Estimated by a model fitted to DFT

We ran ML-estimated HSE06 hybrid DFT on the vacancy–P complex (Vac_Hf–P_O) in monoclinic hafnium oxide and found that its E_bind (positive means attraction) for P_O^3+ + Vac_Hf^4- → (P_O-Vac_Hf)^- is 5.5 eV.
We ran ML-HSE06 hybrid DFT on the Si–N complex (Si_In–N_O) in IGZO (P2/m) (ordered alloy) and found that its E_bind (positive means attraction) for N_O^- + Si_In^+ → (N_O-Si_In)^0 is 0.61 eV.